# Values estimated by a neural network for known or invented materials (not calculations)

We ran ML-r²SCAN on amorphous HfO₂ with a Rh₃Pt overlayer (remark: a learned potential made the glass) and found that its unrelaxed work of separation is 1.7 J m⁻². We ran ML-r²SCAN on BaAgScSe₃ (#11) and found that its clamped-ion permittivity ε∞ computed with the r2SCAN functional is 7.1. We ran ML-r²SCAN on a (20-21) slab of Zr₃Os (#194) and found that its surface energy is 1.8 J m⁻². When a (201) slab of Sc₄Te₃S₃ (#11) is calculated with ML-r2SCAN+rVV10, the ionization potential is 5.5 eV. When Cl on the C site in C₁₁H₁₈Cl₃N₃O₃ (#7) is calculated with ML-HSE06 (remark: further charges may be stable), the ε(+/0) − Ev is 2.1 eV. We ran ML-r2SCAN+rVV10 on monolayer PtS2 on Zn(10-10) and found that its unrelaxed work of separation W_sep is 0.5 J m⁻². When amorphous Si₀.₇₃Ba₀.₁₅Mg₀.₁₂O₁.₇₃ is calculated with ML-r²SCAN (remark: a learned potential made the glass), the ε(0) is 6.4. When ZnCN₂(100) deposited on Si(100) is calculated with ML-r2SCAN+rVV10 (remark: this method failed a lab check), the ideal work of separation (W_sep) is 1.2 J m⁻². We ran ML-r2SCAN+rVV10 on Nb(110)/GeSe monolayer and found that its unrelaxed work of separation W_sep is 4.5 J m⁻². We ran ML-HSE06 + SOC on the InSb–AlGaSb (18.75% Al) heterointerface, coherently strained to (001)-oriented GaSb (remark: this method failed a lab check) and found that its CBO (second layer − the first layer) is 0.3 eV. When BaCa₂Sn₃S₃O₁₈ (#149) (temperature: 300) is calculated with ML-r²SCAN, the lattice contribution to the thermal conductivity at 300 K (directional average, single isotope per element, r2SCAN + BTE) is 2.3 W/m-K. When Fe₃Si(111)/ZnTiO₃(10-14) is calculated with ML-r2SCAN+rVV10 with HSE06 band edges (remark: this method failed a lab check), the Schottky barrier to the conduction band is 0.9 eV. We ran ML-GGA-PBEsol on La₂Zn₃SO₉ (#4) and found that its enthalpy of formation is -2.2 eV/atom. We ran ML-HSE06 on a P dopant on a S site in Tl₂In₂Te₃S (#5) (remark: further charges may be stable) and found that its acceptor ionization energy (0/-) is 0.2 eV. We ran ML-r²SCAN on ZnGa4Ag2Sn3S14 (C2) and found that its enthalpy of formation is -0.6 eV/atom. We ran ML-r²SCAN on K16Zn15MnF48 (I4/mmm) and found that its estimated energy band gap is 2.4 eV. We ran ML-r2SCAN+U on a (510) slab of Mn₃Fe₂Si₂O₁₀ (#12) (from the bulk band edges) and found that its ionization potential is 5.7 eV. We ran ML-r2SCAN with HSE06 band edges on the GaN(0001)/Er₃Si₅ interface (remark: this method failed a lab check; 4f levels left out) and found that its Schottky barrier to the conduction band is 0.7 eV. When the 3C-SiC(001)/V₂H interface is calculated with ML-r2SCAN with HSE06 band edges (remark: this method failed a lab check), the Schottky barrier to the conduction band is 0.4 eV. When two-layer Mn(OH)₂ is calculated with ML-r2SCAN+rVV10 (remark: this method failed a lab check), the work of adhesion (Wad) is 0.57 J m⁻². When a (110) slab of CaGa₂GeN₄ (#121) is calculated with ML-r²SCAN, the ionization potential is 4.7 eV. We ran ML-r²SCAN on amorphous Si88B7Hf5 oxynitride with 23% N (remark: a learned potential made the glass) and found that its ε(0) is 5.1. We ran ML-r2SCAN+rVV10 on I41md NbAs(001) on Fm-3m CaS(100), fit 2 (remark: this method failed a lab check) and found that its ideal work of separation (W_sep) is 1.3 J m⁻². We ran ML-r2SCAN+rVV10 with HSE06 band edges on a film of BaSe(100) on Si(100) and found that its VBO (film − the substrate) is -1.6 eV. When a (111) slab of Zr₂WGe₂ (#127) is calculated with ML-r2SCAN+rVV10, the surface energy is 2.2 J m⁻². When Li₃Ti₂Al₃Zn₃Ir (#194) is calculated with ML-r²SCAN, the modulus of rigidity (G) is 62 GPa. We ran ML-r2SCAN+rVV10 on amorphous Zr₀.₈₅Al₀.₁₅Ox (remark: a learned potential made the glass) and found that its modulus of elasticity is 142 GPa. We ran ML-r2SCAN with HSE06 band edges on AuPb2 on ZnO(000-1) (remark: this method failed a lab check) and found that its Schottky barrier to the conduction band is 0.7 eV. When the CdSeTe (81.25% Te)–InAlSb (6.25% In) heterointerface, coherently strained to (110)-oriented MgTe is calculated with ML-HSE06 + SOC (remark: this method failed a lab check), the VBO (first layer − the second layer) is -0.6 eV. When the a-SiO₂/a-HfO₂ interface with Ce–P oxide interlayer (cation ratio 75:25) is calculated with ML-r²SCAN (remark: a learned potential made the glass; this method failed a lab check; the HfO2 is largely crystalline), the change in threshold voltage is -0.56 V. We ran ML-r2SCAN+U on ZnMo2YO6 (P1) and found that its K0 is 172 GPa. When a film of Tl₂O(0001) on SrO(100) is calculated with ML-r2SCAN+rVV10 with HSE06 band edges, the VBO (film − the substrate) is 0.2 eV.